Predictions of a model fitted to DFT for known or invented materials (not simulated directly)

Calculations on Cs2AgI3 (space group Pnma, #62) with ML-HSE06 yield an estimated VBM–CBM gap of 3.92 eV. With ML-HSE06, we obtain for H22C29O8F18 (space group P1) an estimated VBM–CBM gap of 4.55 eV.